Output of a DFT surrogate for possibly hypothetical materials

1L h-BN supported on Mo(111); ML-r2SCAN+rVV10; work of separation without relaxation: 0.5 J/m²